Machine-learning estimates, not calculations

Pt(100) (Fm$\bar{3}$m)/Co$_2$FeAl(100) (Fm$\bar{3}$m) stack by ML-predicted r2SCAN+rVV10 → work of separation per unit area 6 J/m^2
PtGe$_2$(101) (Pnnm)/PbTe(110) (Fm$\bar{3}$m) stack by ML-predicted r2SCAN+rVV10 (remark: this method failed a lab check: work of separation) → work of separation per unit area 0.9 J/m^2
Au(111) (Fm$\bar{3}$m)/TeO$_3$(10$\bar{1}$1) (R$\bar{3}$c) stack by ML-predicted r2SCAN+rVV10 (remark: this method failed a lab check: work of separation) → work of separation per unit area 1.4 J/m^2
Fd-3m YNi2(110) on P63/m Nb3Se4(10-10) by ML-predicted r2SCAN+rVV10 → work of separation per unit area 2.2 J/m^2